These calculated values have been blurred a little, so none is exact.

Question: For Si in place of Ge at the interface of GaAs on Ge(001) (1.55×10¹⁴ per cm²), what is the E<sub>seg</sub> (from bulk Ge) in approximate r²SCAN? Answer: about -0.04 eV.
For Sb incorporated on Ge or Si sites at the boundary between the Ge layer and the underlying Si(001) (0.84×10¹⁴ per cm²), the E<sub>seg</sub> (from bulk Si) expected from approximate r²SCAN is about 0.06 eV.
Result for interfacial Be occupying Al or Ga lattice sites in the AlN/GaN(0001) heterostructure (2.85×10¹⁴ per cm²), approximate r²SCAN level, segregation energy from bulk GaN: about -0.04 eV.
For Se incorporated on Ge or Si sites at the boundary between the Si<sub>0.5</sub>Ge<sub>0.5</sub> layer and the underlying Si(110) (1.19×10¹⁴ per cm²) (remark: the alloy is an ordered stand-in), the E<sub>seg</sub> (from bulk Si) at the approximate HSE06 level of theory is about 0.0 eV.
If approximate r²SCAN is used for Li as an interstitial at the interface of GaP on Si(001) (1.69×10¹⁴ per cm²), the resulting segregation energy from bulk GaP is -0.38 eV.
